# Output of a DFT surrogate

ML-r2SCAN+rVV10 gives La₂GeBr₂ (P-3m1) a predicted SOC-corrected minimum direct gap of 0.60 eV. ML-r2SCAN predicts that Sc(OH)₃ (P6₃/m) has a basal-plane hole effective mass of 2.83 mₑ. ML-r2SCAN gives Sr2MgZn2 (P4/mbm) a Drude plasma energy (maximum over directions) of 4.46 eV. ML-r2SCAN predicts that ScHf₃Fe₄ intermetallic (R-3m) has a F_vib(50 K) of 34.7 meV/atom.